Surrogate-model predictions

rhodium silicide (100) on a pentaniobium trisilicide (110) substrate / ML-estimated r²SCAN+rVV10 / ideal work of separation 3.68 J m⁻²
LiTl(110) on a Co2MnSi(111) substrate / ML-estimated r²SCAN+rVV10 / ideal work of separation 2.48 J m⁻²